Values estimated by a neural network for possibly hypothetical materials (not calculations):

Within an ML model of a learned potential, amorphous Ge34Si16Se41S9 is found to have a density of 3.84 g/cm³.
amorphous Ga59As41 oxide was studied in an ML model of a learned potential, where its density equals 3.91 g/cm³.
Within an ML model of a learned potential, amorphous Si29.5Ti5.6O53.8N11 is found to have a density of 2.51 g/cm³.
Within an ML model of a learned potential, amorphous germanium-silicon-tellurium (22 at.% Ge, 14 at.% Si and 64 at.% Te) is found to have a density of 4.84 g/cm³.
Within an ML model of a learned potential, amorphous Si42Al32La26 oxide is found to have a density of 3.63 g/cm³.
amorphous Ge24As24Ga24Se28 was studied in an ML model of a learned potential, where its density equals 4.78 g/cm³.
amorphous Si27.1Al11.1O43.9N17.9 was studied in an ML model of a learned potential, where its density equals 2.64 g/cm³.
Within an ML model of a learned potential, amorphous Si10As4Te71Se15 is found to have a density of 5.08 g/cm³.
Within an ML model of a learned potential, amorphous As30Ge6Te64 is found to have a density of 5.40 g/cm³.
Within an ML model of a learned potential, amorphous germanium-tellurium-sulfur (5 at.% Ge, 13 at.% Te and 82 at.% S) is found to have a density of 2.69 g/cm³.
amorphous As91Y9 oxynitride with 22% N was studied in an ML model of a learned potential, where its density equals 4.10 g/cm³.
Within an ML model of a learned potential, amorphous Al35.2Sc8.8O35.8N20.1 is found to have a density of 3.20 g/cm³.
Within an ML model of a learned potential, amorphous Y-Sr-Si-O (cation ratio Y:Sr:Si = 42:35:23) is found to have a density of 4.35 g/cm³.
amorphous La-Si-Al-O (cation ratio La:Si:Al = 50:25:25) was studied in an ML model of a learned potential, where its density equals 4.71 g/cm³.
Within an ML model of a learned potential, amorphous silicon-antimony-tellurium-sulfur (7 at.% Si, 10 at.% Sb, 49 at.% Te and 34 at.% S) is found to have a density of 4.54 g/cm³.
amorphous Al-Ta-Si-O (cation ratio Al:Ta:Si = 48:39:13) was studied in an ML model of a learned potential, where its density equals 4.79 g/cm³.
amorphous gallium-germanium-selenium (7 at.% Ga, 25 at.% Ge and 68 at.% Se) was studied in an ML model of a learned potential, where its density equals 4.05 g/cm³.
amorphous Si84Al9Ti7 oxide was studied in an ML model of a learned potential, where its density equals 2.22 g/cm³.
amorphous As20Si20Ga60 was studied in an ML model of a learned potential, where its density equals 4.56 g/cm³.
Within an ML model of a learned potential, amorphous Si77La16Al7 oxide is found to have a density of 2.89 g/cm³.
Within an ML model of a learned potential, amorphous Si25Sb15S11Te41Se8 is found to have a density of 4.16 g/cm³.
Within an ML model of a learned potential, amorphous arsenic-tellurium-selenium (26 at.% As, 5 at.% Te and 69 at.% Se) is found to have a density of 4.30 g/cm³.
Within an ML model of a learned potential, amorphous arsenic-tellurium-selenium (38 at.% As, 11 at.% Te and 51 at.% Se) is found to have a density of 4.45 g/cm³.
Within an ML model of a learned potential, amorphous silicon-antimony-tellurium-selenium (18 at.% Si, 4 at.% Sb, 33 at.% Te and 45 at.% Se) is found to have a density of 4.24 g/cm³.